Values estimated by a neural network for possibly hypothetical materials (not simulated directly):

ScIr/CdZnTe2(001) interface; ML-r2SCAN with HSE06 band edges (remark: this method failed a lab check); electron barrier: 0.6 eV
Ti2Pd/Ge(001) interface; ML-r2SCAN with HSE06 band edges (remark: this method failed a lab check); electron barrier: 0.5 eV
Ag/c-BN(110) interface; ML-r2SCAN with HSE06 band edges (remark: this method failed a lab check); electron barrier: 2.0 eV
RhPb2 on AlGaN2(0001); ML-r2SCAN with HSE06 band edges (remark: this method failed a lab check); electron barrier: 1.4 eV
ScAs on ZnO(10-10); ML-r2SCAN with HSE06 band edges (remark: this method failed a lab check); electron barrier: -0.2 eV
ReO3/ZnO(0001) interface; ML-r2SCAN with HSE06 band edges (remark: this method failed a lab check); electron barrier: 0.4 eV
YB2/InGaAs2(110) interface; ML-r2SCAN with HSE06 band edges (remark: this method failed a lab check); electron barrier: -0.1 eV
Pt2Si/AlP(001) interface; ML-r2SCAN with HSE06 band edges (remark: this method failed a lab check); electron barrier: 0.8 eV
Nb3Ir/ZnSe(001) interface; ML-r2SCAN with HSE06 band edges (remark: this method failed a lab check); electron barrier: 1.2 eV
V3B2/InGaAs2(110) interface; ML-r2SCAN with HSE06 band edges (remark: this method failed a lab check); electron barrier: -0.2 eV
Sc5Pb3/ZnTe(001) interface; ML-r2SCAN with HSE06 band edges (remark: this method failed a lab check); electron barrier: 0.8 eV
ScAu/AlP(110) interface; ML-r2SCAN with HSE06 band edges (remark: this method failed a lab check); electron barrier: 0.5 eV
PdPb2/H-terminated diamond(001) interface; ML-r2SCAN with HSE06 band edges (remark: this method failed a lab check); electron barrier: 4.9 eV
IrSn2/4H-SiC(000-1) interface; ML-r2SCAN with HSE06 band edges (remark: this method failed a lab check); electron barrier: 1.4 eV
HfAl3/ZnS(001) interface; ML-r2SCAN with HSE06 band edges (remark: this method failed a lab check); electron barrier: 0.9 eV
TiB/InGaP2(001) interface; ML-r2SCAN with HSE06 band edges (remark: this method failed a lab check); electron barrier: 0.7 eV
MoRh3/O-terminated diamond(001) interface; ML-r2SCAN with HSE06 band edges (remark: this method failed a lab check); electron barrier: 3.3 eV
CaGe on c-BN(001); ML-r2SCAN with HSE06 band edges (remark: this method failed a lab check); electron barrier: 2.9 eV
Zr2Cu/Ga2AsP(110) interface; ML-r2SCAN with HSE06 band edges (remark: this method failed a lab check); electron barrier: 1.0 eV
Ni2B/6H-SiC(0001) interface; ML-r2SCAN with HSE06 band edges (remark: this method failed a lab check); electron barrier: 1.3 eV
PdCu3/ZnS(110) interface; ML-r2SCAN with HSE06 band edges (remark: this method failed a lab check); electron barrier: 1.6 eV
Zr2Si/InGaAs2(001) interface; ML-r2SCAN with HSE06 band edges (remark: this method failed a lab check); electron barrier: -0.1 eV
ReSi/c-BN(110) interface; ML-r2SCAN with HSE06 band edges (remark: this method failed a lab check); electron barrier: 3.0 eV
Ru2B3/AlGaN2(0001) interface; ML-r2SCAN with HSE06 band edges (remark: this method failed a lab check); electron barrier: 2.1 eV
Y5Sn3/O-terminated diamond(001) interface; ML-r2SCAN with HSE06 band edges (remark: this method failed a lab check); electron barrier: 3.8 eV
Cr3Ge on ZnSe(001); ML-r2SCAN with HSE06 band edges (remark: this method failed a lab check); electron barrier: 1.2 eV
Mo3Ga/InP(110) interface; ML-r2SCAN with HSE06 band edges (remark: this method failed a lab check); electron barrier: 0.3 eV
NiAs/GaSb(001) interface; ML-r2SCAN with HSE06 band edges (remark: this method failed a lab check); electron barrier: 0.4 eV
ScCu/SiGe(001) interface; ML-r2SCAN with HSE06 band edges (remark: this method failed a lab check); electron barrier: 0.3 eV
Ti2Pd/Si(001) interface, with Sb segregated at the interface; ML-r2SCAN with HSE06 band edges (remark: this method failed a lab check); electron barrier: 0.3 eV
Y3Si5/c-BN(110) interface; ML-r2SCAN with HSE06 band edges (remark: this method failed a lab check); electron barrier: 2.5 eV
WB on ZnO(000-1); ML-r2SCAN with HSE06 band edges (remark: this method failed a lab check); electron barrier: -0.2 eV